Estimates for ideal, clean interfaces

Task: estimate the ML-r²SCAN+rVV10 result for a Cr<sub>3</sub>Si (100) [Pm-3n]/CuPN<sub>2</sub> (101) [I-42d] stack (remark: this method failed a lab check: work of separation).
Answer: work of interfacial separation 3.47 J/m²

Q: What does ML-r²SCAN+rVV10 give for a V<sub>3</sub>Si (110) [Pm-3n]/PdCoO<sub>2</sub> (0001) [R-3m] stack?
A: The work of interfacial separation is 5.64 J/m².

Task: estimate the ML-r²SCAN+rVV10 result for a CrB (111) [Cmcm]/Pt<sub>2</sub>Si (101) [I4/mmm] stack.
Answer: work of interfacial separation 2.89 J/m²

Q: What does ML-r²SCAN+rVV10 give for a Pd<sub>16</sub>S<sub>7</sub> (110) [I-43m]/RbI (110) [Fm-3m] stack (remark: this method failed a lab check: work of separation)?
A: The work of interfacial separation is 0.75 J/m².

Q: What does ML-r²SCAN+rVV10 give for a Tm (10-11) [P6<sub>3</sub>/mmc]/LuPd (110) [Pm-3m] stack?
A: The work of interfacial separation is 2.43 J/m².

Q: What does ML-r²SCAN+rVV10 give for a TbMg (110) [Pm-3m]/PrHg (100) [Pm-3m] stack?
A: The work of interfacial separation is 2 J/m².

Q: What does ML-r²SCAN+rVV10 give for a TiTe<sub>2</sub> (0001) [P-3m1]/Rb<sub>2</sub>Se (110) [Fm-3m] stack (remark: this method failed a lab check: work of separation)?
A: The work of interfacial separation is 0.3 J/m².

Task: estimate the ML-r²SCAN+rVV10 result for Fd-3m C(100) on I-42d ZnGeAs2(100).
Answer: work of interfacial separation 2.89 J/m²

Q: What does ML-r²SCAN+rVV10 give for Cmcm Hf3AlN(010) on F-43m InSb(110) (remark: this method failed a lab check: work of separation)?
A: The work of interfacial separation is 2.48 J/m².

Q: What does ML-r²SCAN+rVV10 give for a Ru<sub>2</sub>B<sub>3</sub> (10-12) [P6<sub>3</sub>/mmc]/RuB<sub>2</sub> (001) [Pmmn] stack?
A: The work of interfacial separation is 4.92 J/m².

Task: estimate the ML-r²SCAN+rVV10 result for a Ti (10-11) [P6<sub>3</sub>/mmc]/NbIr (110) [P4/mmm] stack.
Answer: work of interfacial separation 5.43 J/m²

Q: What does ML-r²SCAN+rVV10 give for a V<sub>3</sub>Sn (110) [Pm-3n]/SiO<sub>2</sub> (10-10) [P3<sub>2</sub>21] stack (remark: this method failed a lab check: work of separation)?
A: The work of interfacial separation is 3.35 J/m².